Surrogate-model predictions

ML-predicted r2SCAN+rVV10 predicts that calcium (100) [Fm-3m] on tantalum monoboride (111) [Cmcm] has an interface separation energy of 2.11 J/m2.

ML-predicted r2SCAN+rVV10 gives P-3m1 SiTe2(01-11) on R-3m KLaO2(10-14) (remark: this method failed a lab check: work of separation) an interface separation energy of 0.42 J/m2.

ML-predicted r2SCAN+rVV10 gives a Pt3Sn (111)/scheelite-type YLF (101) stack (remark: this method failed a lab check: a work of adhesion's change between two substrates) a work of interfacial separation per unit area of 0.47 J/m2.

ML-predicted r2SCAN+rVV10 gives gold (100) [Fm-3m] on TmNiSb (100) [F-43m] (remark: this method failed a lab check: work of separation) an interface separation energy of 2.39 J/m2.